| crystal | space group | case | method | conduction-band effective mass [m_0] |
|---|---|---|---|---|
| DyOF | R-3m, #166 | - | ML-r2SCAN | 1.57 |
| K5Tl10Sb3TeO2 | P-1, #2 | - | ML-r²SCAN+rVV10 | 0.34 |
| B2TeS2 | Cmcm, #63 | - | ML-r²SCAN+rVV10 | 0.48 |
| Sn7O13 | P-1, #2 | - | ML-r²SCAN+U | 0.33 |
| C13H16P4O2 | P-1, #2 | - | ML-r²SCAN+rVV10 | 5.4 |
| Fr6Rb6Na3Pu4Th3Cl34 | I-4c2, #120 | - | ML-r²SCAN+U+rVV10 | 15.4 |
| H12C9N2O2F4 | P21/c, #14 | - | ML-r²SCAN+rVV10 | 6.8 |
| C7H12O10PbS | P-1 | - | ML-r²SCAN+rVV10 | 5.2 |
| Ni12MnO20 | P31m, #157 | - | ML-r²SCAN+U | 2.14 |
| NaI | P63mc | - | ML-r²SCAN+rVV10 | 0.33 |
| Cs2KUTe4 | P2/m, #10 | - | ML-r²SCAN+rVV10 | 4.4 |
| TlSnVCl6 | P312, #149 | - | ML-r²SCAN+U+rVV10 | 4.8 |
| SrLa2O4 | Pmm2 | - | ML-r2SCAN | 0.85 |
| Fr5PuO6 | C2/m | - | ML-r2SCAN | 18.5 |
| La4ZnO4TeSe2 | I-4m2, #119 | carriers: electrons | ML-HSE06 with spin-orbit coupling where it matters, over all directions | 0.55 |
| Ag5(PO4)Se | P4/nmm, #129 | - | ML-r2SCAN | 0.31 |